Surrogate-model predictions for possibly hypothetical materials (not simulated directly).

Compound  Theory  Remark  Estimated Tauc gap [eV]
a-Se68Sb16In12As4  ML-r2SCAN with HSE06's shift  a learned potential made the glass; this method failed a lab check  1.31
a-HfO2-Lu2O3-Na2O (19.6 mol% Lu2O3 and 7 mol% Na2O, balance HfO2)  ML-r2SCAN with HSE06's shift  a learned potential made the glass; this method failed a lab check  5.46
a-B0.83Si0.17O0.71N0.58  ML-r2SCAN with HSE06's shift  a learned potential made the glass; this method failed a lab check  5.07
a-Ta2O5-B2O3-HfO2 (32.3 mol% Ta2O5 and 29 mol% B2O3, balance HfO2)  ML-r2SCAN with HSE06's shift  a learned potential made the glass; this method failed a lab check  4.97
a-HfO2-SiO2-MgO-Al2O3 (19.6 mol% SiO2, 9.3 mol% MgO and 3.1 mol% Al2O3, balance HfO2)  ML-r2SCAN with HSE06's shift  a learned potential made the glass; this method failed a lab check  5.72
amorphous Ta75Zr12Hf9Ti4 oxide  ML-r2SCAN with HSE06's shift  a learned potential made the glass; this method failed a lab check  4.64
a-B2O3-SiO2-CaO (26.9 mol% SiO2 and 23.9 mol% CaO, balance B2O3)  ML-r2SCAN with HSE06's shift  a learned potential made the glass; this method failed a lab check  7.21
amorphous Si95Mo5 oxynitride with 80% N  ML-r2SCAN with HSE06's shift  a learned potential made the glass; this method failed a lab check  3.72
a-Se45S28As17Te10  ML-r2SCAN with HSE06's shift  a learned potential made the glass; this method failed a lab check  1.37
a-Bi2O3-PbO (42.5 mol% PbO, balance Bi2O3)  ML-r2SCAN with HSE06's shift  a learned potential made the glass; this method failed a lab check  2.85
a-Se51In24Sb20Ag5  ML-r2SCAN with HSE06's shift  a learned potential made the glass; this method failed a lab check  0.86
a-Sb42Se35Ag23  ML-r2SCAN with HSE06's shift  a learned potential made the glass; this method failed a lab check  0.46
amorphous ZrO2/La2O3-doped HfO2 (7.3 mol% ZrO2 and 4.7 mol% La2O3)  ML-r2SCAN with HSE06's shift  a learned potential made the glass; this method failed a lab check  5.43
a-Te63Ge19Hf11Ag7  ML-r2SCAN with HSE06's shift  a learned potential made the glass; this method failed a lab check  0.61
a-In2O3-WO3-SnO2 (30 mol% SnO2 and 25 mol% In2O3, balance WO3)  ML-r2SCAN with HSE06's shift  a learned potential made the glass; this method failed a lab check  3.71
a-Te35Se31In19Sb15  ML-r2SCAN with HSE06's shift  a learned potential made the glass; this method failed a lab check  0.99